Surrogate-model predictions

wurtzite aluminum nitride, N<sub>i</sub>-La<sub>Al</sub> complex
functional: ML-estimated HSE06
remark: shallow levels aren't counted
(-1/-3) level relative to the valence band maximum: 4.85 eV

α-aluminium oxide, Li<sub>Al</sub>-Cl<sub>O</sub> complex
functional: ML-estimated HSE06
remark: shallow levels aren't counted
(0/-1) level relative to the valence band maximum: 1.36 eV

SiC (F-43m), Cr migration by the interstitial mechanism, 3C, charge +2
functional: estimated r²SCAN
migration barrier: 3.21 eV

wurtzite gallium(III) nitride, O<sub>i</sub>-P<sub>N</sub> complex
functional: ML-HSE06
E<sub>b</sub> (Fermi energy at mid-gap, positive = bound): 0.3 eV

baddeleyite-type hafnium dioxide, H<sub>i</sub>-Mn<sub>Hf</sub> complex
functional: ML-HSE06
E<sub>b</sub> (Fermi level at the host's own trapped hole's level, positive = bound): -0.39 eV

rutile titania, N<sub>O</sub>-C<sub>Ti</sub> complex
functional: surrogate HSE06
remark: shallow levels aren't counted
(+5/+4) level's depth below the conduction band minimum: 1.78 eV

m-zirconium oxide, Be<sub>i</sub>-O<sub>Zr</sub> complex
functional: estimated HSE06
E<sub>b</sub> (O<sub>Zr</sub><sup>+1</sup> + Be<sub>i</sub><sup>+2</sup> -> (O<sub>Zr</sub>-Be<sub>i</sub>)<sup>+3</sup>, positive = bound): 0.71 eV

zinc blende ZnSe, diffusion of zinc-site beryllium via zinc vacancies, q=-2
functional: ML-predicted r²SCAN
migration barrier: 1.5 eV

c-boron nitride, Ti<sub>B</sub>-Na<sub>B</sub> complex
functional: ML-HSE06
E<sub>b</sub> (Na<sub>B</sub><sup>-2</sup> + Ti<sub>B</sub><sup>+1</sup> -> (Na<sub>B</sub>-Ti<sub>B</sub>)<sup>-1</sup>, positive = bound): 1.98 eV

zinc blende SiGe, S<sub>Si</sub>-B<sub>Si</sub> complex, ordered alloy phase
functional: surrogate HSE06
E<sub>b</sub> (B<sub>Si</sub><sup>-1</sup> + S<sub>Si</sub><sup>0</sup> -> (B<sub>Si</sub>-S<sub>Si</sub>)<sup>-1</sup>, positive = bound): 0.12 eV

wurtzite BeO (P63mc), Zn on Be's site next to interstitial H
functional: surrogate HSE06
E<sub>b</sub> (Zn<sub>Be</sub><sup>+1</sup> + H<sub>i</sub><sup>+1</sup> -> (Zn<sub>Be</sub>-H<sub>i</sub>)<sup>+2</sup>, positive = bound): -0.76 eV

alpha-quartz silicon dioxide (P3<sub>2</sub>21), F<sub>i</sub>-O<sub>Si</sub> complex
functional: ML-estimated HSE06
E<sub>b</sub> (Fermi energy at the conduction band edge, positive = bound): -0.71 eV

diamond-cubic silicon, cobalt hopping between interstitial positions, q=+3
functional: ML-HSE06
migration barrier: 1 eV

2H-molybdenum(IV) sulfide, Na<sub>Mo</sub>-Ca<sub>Mo</sub> complex
functional: ML-estimated HSE06
E<sub>b</sub> (Fermi energy at the conduction band edge, positive = bound): -0.92 eV

zinc blende indium(III) phosphide, molybdenum hopping between interstitial positions, q=+1
functional: ML-estimated r²SCAN
migration barrier: 0.98 eV

β-Ga2O3 (C2/m), interstitial Cr next to interstitial Li
functional: surrogate HSE06
remark: shallow levels aren't counted
(+4/+3) level relative to the valence band maximum: 1.03 eV